| Crystal | Symmetry | Case | Method | Result |
|---|---|---|---|---|
| SrCaPdCu | Amm2 | - | ML-r²SCAN | mean imaginary part of the interband dielectric function from 800 to 2500 nm 22 |
| Y2Sc4In7Ni5 | Imm2 | - | ML-r²SCAN | Young's modulus 123 GPa |
| GaCr3SnSe8 | R3m | - | ML-r²SCAN and PBEsol+U | maximum thickness-mode electromechanical coupling coefficient k_t² 0.1 % |
| Mg5Ag2SbPt6 | P2_1/c | - | ML-r²SCAN | Young's modulus 131 GPa |
| Ni4IrPd | P4/mmm | - | ML-r²SCAN | volume-normalized absorption cross section of a small nanosphere in water (400–700 nm) 12 μm²/μm³ |
| RuTeO | P2_13 | - | ML-r²SCAN | r2SCAN band gap before spin-orbit correction 0.3 eV |
| WRuIr6 | P4/mmm | - | ML-r²SCAN | plasmonic quality factor −ε1/ε2 at 633 nm 0.2 |
| Y4Se5O | Cm | - | ML-r²SCAN+rVV10 and r²SCAN | maximum clamped-film piezoelectric constant e31,f 0.4 C/m² |
| ScHfRhIr | F-43m | - | ML-r²SCAN | lowest plasmon energy 13 eV |
| SrYAgTe2Se | Cmcm | - | ML-r²SCAN+SOC | conduction-band spin splitting 0 meV |
| MgSiAg2HgTe2Se3 | P1 | - | ML-r²SCAN+rVV10 | hole density-of-states effective mass 1.4 m_e |
| RhNiSe4 | P2/c | - | ML-r²SCAN+rVV10 | volume 19 Å3/atom |
| HgCa24Mg7O32 | Cm | - | ML-HSE06 | predicted band gap including spin-orbit coupling 3.9 eV |
| AgBiSeO5 | P-1 | - | ML-DD-r²SCANH with spin-orbit coupling | lowest direct band-to-band transition energy minus band gap in DD-r2SCANH 0.09 eV |
| BaLaFe2Al8 | C2 | - | ML-r²SCAN+U | Fermi-level spin polarization -8 % |
| CrZn(PO4)2F2 | P-1 | for T = 300 K | ML-r²SCAN+U | frequency at which the normalised accumulated lattice thermal conductivity reaches 50% 67 1/cm |
| Mg3Pd2In7 | I4/mmm | - | ML-r²SCAN | P-wave velocity VP 3.5 km/s |
| CrVW2O8 | Cmmm | - | ML-r²SCAN+U+rVV10 shifted to the HSE06 gap | α_dir(589 nm) 3 per μm |
| YbBiO3 | Pnma | - | ML-r²SCAN+SOC | valence-band spin splitting Δv 0.0 meV |
| Mg2V2O7 | P2_1/c | - | ML-r²SCAN+U | energy of the lowest non-ferromagnetic order relative to the ferromagnetic state 0 meV per magnetic atom |
| Cu15Al4Si | P4/mmm | - | ML-r²SCAN | reflectivity (550 nm) 53 % |
| Ti4Zn5FeCoSn6 | Cmmm | - | ML-r²SCAN | cohesive energy 3.4 eV per atom |
| Sb2V3Ge | P6_3/mmc | - | ML-r²SCAN | ΘCW -600 K |
| Rb8PaTa3Fe8O24 | C2/m | - | ML-r²SCAN+U | separation of the two highest valence bands in the VBM spin channel 0.03 eV |
| Si4Ag2Zn | Pmmm | - | ML-r²SCAN | ε2 at 5 eV excluding the intraband (Drude) term 8.0 |
| CsCdIrBr6 | P312 | - | ML-r²SCAN+rVV10 | electron effective mass in the ab plane 5 m_e |
| Cu5Mn4Ga | P4/mmm | - | ML-r²SCAN | vt 2.5 km/s |
| PtBa4O2N2H10Cl2 | P-1 | - | ML-r²SCAN+SOC | conduction-band spin-splitting coefficient α 0.000 eV Å |
| CsCdMnBr6 | C2 | - | ML-r²SCAN+U+rVV10 shifted to the HSE06 gap | threshold energy for direct absorption of 10 per micrometer 1.7 eV |
| Mg8Ge3SeTe4 | R-3m | - | ML-r²SCAN | mean sound speed 3.0 km/s |
| KAuWSe4 | I-4 | - | ML-r²SCAN | volume 30 Å3/atom |
| CaAl2O4 | Fd-3m | - | ML-r²SCAN | h⁺ polaron eff. mass 7 m_e |